Within ML-r2SCAN with HSE06 band edges, the Pb self-interstitial in BaGaPb3F11 (Pm-3m) (defect formation energy minimized over growth conditions) (remark: further charges may be stable) is found to have a formation energy with the Fermi level at midgap of 2.30 eV. Within ML-r2SCAN+rVV10, non-crystalline Te0.42Ge0.36Nb0.17La0.05O2.06 (remark: a learned potential made the glass) is found to have a density of 4.94 g cm⁻³. the Os(10-10)/single-layer GaTe junction was studied in ML-r2SCAN+rVV10 with HSE06 band edges (remark: this method failed a lab check), where its n-type Schottky barrier height equals 0.85 eV. Within ML-r²SCAN, a-Co0.58Zn0.27Ni0.08Sc0.07 (remark: a learned potential made the glass; the modulus is about 15% above a fully relaxed glass's) is found to have an elastic modulus (E) of 118 GPa. Within ML-r2SCAN with HSE06's shift, amorphous Si45Al32Ni23 oxide (remark: a learned potential made the glass; this method failed a lab check) is found to have a predicted band gap energy by the Tauc method of 5.02 eV. Within ML-r2SCAN+rVV10, non-crystalline GaInOx (Ga:In = 53:47) (remark: a learned potential made the glass) is found to have an elastic modulus (E) of 113 GPa. Within ML-r²SCAN, the (112) surface of MnPd4PtP (P4/mmm) is found to have a surface energy γ of 1.52 J/m^2. the (1 0 0) L21 ZrPd2In surface was studied in ML-r²SCAN, where its workfunction equals 4.33 eV. MgSc2Pd9 (P4/mmm) was studied in ML-r²SCAN, where its ωp equals 4.37 eV. Within ML-HSE06, CaBiZnO2(AsO4) (P21/c) is found to have a predicted band gap of 4.61 eV. the β-Ga2O3(010)/ScP interface was studied in ML-r2SCAN with HSE06 band edges (remark: this method failed a lab check), where its n-type Schottky barrier height equals 0.28 eV. the (1 1 4) PuI2Cl surface (Immm) was studied in ML-r2SCAN+rVV10, where its ionization potential equals 5.78 eV.